C-terminated Ti3AlC(001) covered by Sn(100) by ML-r²SCAN+rVV10 (remark: this method failed a lab check) → W_sep 1.85 J m⁻²
Hf9V4S (space group P63/mmc), (0001) surface by ML-r2SCAN meta-GGA → work function φ 3.70 eV
perovskite gadolinium orthogallate by ML-r²SCAN, quasi-harmonic to first order → r²SCAN orientation-averaged coefficient of linear thermal expansion at 300 K 8.0 ×10⁻⁶ K⁻¹
CaCo2Ge2 (space group I4/mmm), one cobalt and one germanium atom with their lattice sites swapped, charge: 0 by ML-r2SCAN meta-GGA → defect formation energy E_form of a closely spaced antisite pair 2.55 eV
Sc2H3As3O9 (space group Pnma) by ML-r2SCAN meta-GGA → G 17.8 GPa
Rh9IrZn2 (space group P4/mmm) by ML-r2SCAN meta-GGA → plasma frequency 4.67 eV
KNiNbO4(110) slab (space group P4_322) by ML-r²SCAN+U → ionization potential (IP) 4.79 eV
Al0.3125In0.6875P/In0.5Ga0.5As0.75P0.25 interface on InAs(001) by ML-HSE06 with spin–orbit coupling (remark: this method failed a lab check) → barrier height for electrons going from In0.6875Al0.3125P to In0.5Ga0.5As0.75P0.25 -0.59 eV
Pm-3m ErMg(100) on P-3m1 Sb2Te(0001) by ML-r²SCAN+rVV10 (remark: this method failed a lab check) → W_sep 2.82 J m⁻²
Bi2MgO4(100) slab (space group P4_2/ncm) by ML-r²SCAN+U → ionization potential (IP) 5.74 eV
ThTe3 homobilayer by ML-r²SCAN+rVV10 (remark: this method failed a lab check) → work of separation W_sep 0.294 J m⁻²
Sc2Cr3Si4 (space group P21/c), neutral Si vacancy, Si-rich by ML-r2SCAN meta-GGA → formation energy 2.64 eV
PbTi0.5Sn0.5O3/BaSn0.25Hf0.75O3 interface on YAl0.5Lu0.5O3(001) by an ML model of a dielectric-dependent hybrid with spin–orbit coupling (remark: this method failed a lab check) → barrier height for electrons going from PbSn0.5Ti0.5O3 to BaHf0.75Sn0.25O3 2.04 eV
ZnTiO3 (zinc metatitanate) (space group R-3), neutral Zn monovacancy (VZn), Zn-rich regime by ML-r²SCAN+U → formation energy 6.40 eV
β-Al1.5Ga0.5O3/β-Al1.25Ga0.75O3 on β-Al1.25Ga0.75O3(−201) by an ML model of a dielectric-dependent hybrid with spin–orbit coupling (remark: this method failed a lab check) → barrier height for holes going from β-Al1.5Ga0.5O3 to β-Al1.25Ga0.75O3 -0.09 eV
BaSrCu2S3 (space group C2/c), for T = 300 K by ML-r2SCAN meta-GGA → κ_lat without phonon-isotope scattering 1.40 W m-1 K-1
amorphous Ga11Sb27Se53Si9 by an ML model of a learned potential → density 4.74 g/cc
TiAl(101) on Si3N4(10−10) (β-silicon nitride structure) by ML-r²SCAN+rVV10 (remark: this method failed a lab check) → W_sep 3.08 J m⁻²
CdPd2Br2Cl2 (space group P1) by ML-r²SCAN+rVV10 → estimated band gap 0.65 eV
ordered Sn0.2Ge0.8Se(10-17) slab (space group R3m) by ML-r²SCAN+rVV10 → surface formation energy 0.38 J m⁻²
amorphous Sn0.94Hf0.06O2 by ML-r²SCAN+rVV10 (remark: a learned potential made the glass) → energy of formation ΔE_f -1.85 eV per atom
Bi2MnSnS6(001) slab (space group C2/m) by ML-r²SCAN+rVV10 → surface formation energy 0.34 J m⁻²
W2C(111) covered by Mo(110) by ML-r²SCAN+rVV10 (remark: this method failed a lab check) → W_sep 4.49 J m⁻²
ZrCrFe (space group C2/m), (110) surface by ML-r2SCAN meta-GGA → work function φ 3.58 eV
Cr6Bi2TaTe3(100) slab (space group C2/m) by ML-r²SCAN+rVV10 → work function φ 4.37 eV
ZrC(100) deposited on GaAs(110) by ML-r²SCAN+rVV10 (remark: this method failed a lab check) → W_sep 0.95 J m⁻²
CuNb2O6 (space group Pbcn) by ML-r2SCAN meta-GGA → bulk modulus K 145 GPa
TiN(100) deposited on Ta3B2(110), lattice match 2 by ML-r²SCAN+rVV10 (remark: this method failed a lab check) → W_sep 3.10 J m⁻²
AgTaWO6 (space group Cc) by ML-r2SCAN meta-GGA → ε_s 54.9
TlSbH2F8 (space group C2/m) by ML-r²SCAN+rVV10 → m_e* 1.20 m_e
Nb6C (space group R-3) by ML-r2SCAN meta-GGA → G 51 GPa
(C,Nb)O_x-inserted amorphous SiO2/HfO2 (inserted cations: 75% C, 25% Nb) by ML-r2SCAN meta-GGA (remark: a learned potential made the glass; this method failed a lab check; the HfO2 is largely crystalline) → threshold voltage shift -0.431 V